# Learned estimates of DFT results for known or invented materials

Within ML-r2SCAN+rVV10, Cu(110)/phosphorene monolayer is found to have an energy per unit area to separate the interface into unrelaxed slabs of 1.67 J/m².